Machine-learning estimates for materials that may not exist (not first-principles results)

Within ML-DFT-r2SCAN, Sr2BaGa2 [R-3m] is found to have a daylight through a 10 nm film of 36 %.
NaGeSi<sub>2</sub>O<sub>6</sub> [C2/c] was studied in ML-r²SCAN+U and HSE06, where its reflectance below the gap equals 0.067.